Approximate values from a learned model for possibly hypothetical materials (not simulated directly)

Within ML-r²SCAN+rVV10 on a learned potential's paths, migration of the silver vacancy in AgBiSnSe$_4$ [P1] (path: the easiest) is found to have a migration energy ΔE$_m$ of 0.8 eV.
Within ML-r²SCAN on a learned potential's paths, Ca migration by the vacancy mechanism in CaSi2O5 [P-1] (charge: 2, path: the easiest) is found to have a migration energy ΔE$_m$ of 3.3 eV.
Within ML-HSE06 on a learned potential's paths, migration of the lithium vacancy in LiCd$_2$AlS$_4$ [Pmn2$_1$] (ion charge: 1, path: the easiest) is found to have a migration energy ΔE$_m$ of 1.0 eV.
Within ML-HSE06 on a learned potential's paths, migration of the oxygen vacancy in Al$_2$MoO$_5$ [P2$_1$/c] (ion charge: -2, path: the easiest) is found to have a migration energy ΔE$_m$ of 1.1 eV.
Within ML-r²SCAN on a learned potential's paths, migration of the oxygen vacancy in MgAl$_2$SiO$_6$ [C2/m] (ion charge: -2, path: the easiest) is found to have a migration energy ΔE$_m$ of 1.2 eV.
Within ML-r²SCAN on a learned potential's paths, Ru$_{i}$ migration in Mg$_2$RuGe$_2$ [P31m] (path: the easiest) is found to have a migration energy ΔE$_m$ of 0.9 eV.
Ag$_{i}$ migration in AgGaO$_2$ [R-3m] (ion charge: 1, path: the easiest) was studied in ML-r²SCAN on a learned potential's paths, where its migration energy ΔE$_m$ equals 0.0 eV.
Hf$_{i}$ migration in Hf$_3$SiC$_2$ [P6$_3$/mmc] (path: the easiest) was studied in ML-r²SCAN on a learned potential's paths, where its migration energy ΔE$_m$ equals 1.4 eV.
Migration of the oxygen vacancy in Si$_7$O$_4$N$_2$ [P2$_1$] (ion charge: -2, path: the easiest) was studied in ML-HSE06 on a learned potential's paths, where its migration energy ΔE$_m$ equals 1.7 eV.
Within ML-r²SCAN on a learned potential's paths, In$_{i}$ migration in MgSc$_5$Zn$_2$In$_{11}$ [C222$_1$] (path: the easiest) is found to have a migration energy ΔE$_m$ of 0.3 eV.
Ge migration by the interstitial mechanism in Y3Ti2Mn5Ge5 [Pm] (path: the easiest) was studied in ML-r²SCAN on a learned potential's paths, where its migration energy ΔE$_m$ equals 0.9 eV.